# Estimates from a network trained on simulations for real and hypothetical materials (not calculations)

LaSr11As2PSe8 (space group Cmc2_1) by ML-r²SCAN → conduction-band effective mass 0.50 m_0
Re2Gd4Sr2K4O17 (space group I4/m) by ML-r²SCAN → conduction-band effective mass 1.54 m_0
WYSr2O6 (space group C2/m) by ML-r²SCAN+U → conduction-band effective mass 0.93 m_0
ordered CsK0.25Na0.75CdTe2 (space group Cmm2) by ML-r²SCAN+rVV10 → conduction-band effective mass 0.230 m_0
Cs2Hf2Ge2O7 (space group P-3m1) by ML-r²SCAN → conduction-band effective mass 0.83 m_0
Fe16Li7CF56 (space group P2_1) by ML-r²SCAN+U → conduction-band effective mass 21.7 m_0
KV(SO4)2 (space group C2/m) by ML-r²SCAN+U → conduction-band effective mass 9.9 m_0
ordered Rb1.5Na0.5MoO4 (space group C2/c) by ML-r²SCAN → conduction-band effective mass 5.6 m_0
ordered Hg0.25Cd0.5Zn0.25Se (space group I-42m) by ML-r²SCAN+rVV10 → conduction-band effective mass 0.078 m_0
Zn3Y2SrBaO8 (space group P2_1) by ML-r²SCAN → conduction-band effective mass 0.45 m_0
ordered FeBr2.25Cl0.75 (space group Pcca) by ML-r²SCAN+U+rVV10 → conduction-band effective mass 16.0 m_0
P4MnSe7 (space group C2/m) by ML-r²SCAN+rVV10 → conduction-band effective mass 0.33 m_0